1. TiSe₂/PdS₂ monolayer junction: ML-r²SCAN+rVV10 unrelaxed interfacial cleavage energy 0.28 J m-2